Approximate values: calculated results with some random noise added.

Entry for C on O's site next to a vacancy of O in bixbyite In2O3 (Ia-3) (remark: C_O–v_O(+6) may not be converged; the host may rearrange around C_O–v_O(+4)): approximate r²SCAN (6+/4+) transition level above the valence band = about 1.2 eV.
The approximate r²SCAN+rVV10 data give the work per unit area to separate the interface into two free surfaces for Mo (110)/Bi2O2Se (112) (remark: this method failed a lab check: work of separation) as 1.68 J/m².
Within the approximate HSE06 + spin-orbit coupling approximation, the valence band offset Ev(GaAs) − Ev(Al0.6875Ga0.3125P) for GaAs/Al0.6875Ga0.3125P on GaAs(001) takes the value 0.69 eV.
Approximate r²SCAN+rVV10 with HSE06 band edges predicts the valence band offset Ev(Mo0.75W0.25Se2) − Ev(PtTe2) for the 2D heterostructure PtTe2/MoxW1−xSe2 (x = 0.75) (remark: this method failed a lab check: barrier for holes) to be about -0.92 eV.
The predicted n-type barrier height for a MnZn3/4H-SiC (0001) Schottky contact (remark: this method failed its lab check), using approximate r²SCAN with HSE06 band edges, is 1.8 eV.
For the (2+/1-) transition level above the valence band for a C atom occupying a N lattice site complexed with a Ca atom occupying a Ga lattice site in GaN, the approximate r²SCAN value is 0.4 eV.
Applied to Sn_Ge or Sn_Si at the Ge/Si0.25Ge0.75(001) heterointerface (0.79×10¹⁴ atoms/cm²) (remark: the alloy is an ordered stand-in), approximate r²SCAN gives the change in the band-edge discontinuities (germanium minus Si0.25Ge0.75) as about -0.01 eV.
In this work, the valence band offset Ev(BiOBr) − Ev(SbI3) for the 2D heterostructure SbI3/BiOBr (remark: this method failed a lab check: barrier for holes) at the approximate r²SCAN+rVV10 with HSE06 band edges level is about -1.45 eV.
This section concerns a C atom occupying an Al lattice site complexed with a Cl atom occupying an O lattice site in alpha-Al2O3 (R-3c) (remark: C_Al–Cl_O can rearrange into a lower defect), whose pair binding energy (neutral pair from neutral constituents, > 0 is attractive) in approximate HSE is about 4.68 eV.
Evaluating the unrelaxed W_sep for a crystalline PtRh electrode on a-ZrO2, with 7 O/nm² at the interface (remark: a learned potential made the glass) with approximate r²SCAN gives 2.47 J/m².
